Task: estimate the ML-r2SCAN+rVV10 result for Aem2 Ta3S2(010) grown on Pna2_1 MgSiN2(100) (remark: this method failed a lab check).
Answer: work of separation per unit area 0.52 J/m^2

Task: estimate the ML-r2SCAN meta-GGA result for the neutral V(Co) defect in TiCoGa in Pnma, no. 62 (Co-rich growth conditions).
Answer: formation energy 1.14 eV

Q: What does ML-r2SCAN meta-GGA give for the (213) surface plane of BaSeO4 in I4_1/a, no. 88?
A: The ionization potential is 7.11 eV.

Task: estimate the ML-r2SCAN+rVV10 result for Cd3Si2H3O5F7 in P6_3mc, no. 186.
Answer: effective mass (holes) 7.8 mₑ

Q: What does ML-r2SCAN+rVV10 give for the (010) surface plane of V6CuNi2O18 in Pc, no. 7 (from the bulk band edges)?
A: The ionization potential is 7.56 eV.

Task: estimate the ML-r2SCAN meta-GGA result for TiRhIn5 in C2/m.
Answer: shear elastic modulus 35.1 GPa

Task: estimate the ML-HSE06 + spin-orbit coupling result for InP/In0.1875Al0.3125Ga0.5As on InP(001) (remark: this method failed a lab check).
Answer: conduction-band offset (second layer minus the first layer) 0.13 eV

Task: estimate the ML-HSE06 hybrid DFT result for the H(i) defect in In2AsP in I-42d, no. 122 (remark: further charges may be stable).
Answer: (0/+) defect level above the top of the valence band 0.93 eV

Task: estimate the ML-r2SCAN with HSE06 band edges result for the Sn(Bi) defect in PrBi2O4I in P4/mmm, no. 123 (at the allowed chemical potentials that minimize its formation energy) (remark: further charges may be stable).
Answer: energy of defect formation with the Fermi level at the gap centre 1.44 eV

Task: estimate the ML-r2SCAN meta-GGA result for the (110) surface plane of Tl2Si2O5 in Fm-3, no. 202.
Answer: surface energy σ 0.31 J/m^2

Q: What does ML-HSE06, on the structure from r2SCAN+U give for YMnInO5 in P4/nmm?
A: The high-frequency dielectric constant is 4.98.

Task: estimate the ML-r2SCAN meta-GGA result for PtIrAl4 in I4_1/amd, no. 141.
Answer: shear elastic modulus 46.9 GPa